Machine-learning estimates, not calculations

Crystal	Symmetry	System	Method	Remark	Result
alpha-quartz SiO2	P3221	complex of an As_O substitution and a H atom at an interstitial site	ML-estimated HSE06	shallow levels aren't counted	+2/+1 transition level relative to the CBM (downward) 6.51 eV
monoclinic HfO2	P21/c	interstitial Li atom and Si substituting for O side by side	estimated HSE06	shallow levels aren't counted	transition level below conduction band (+3/+1) 3.02 eV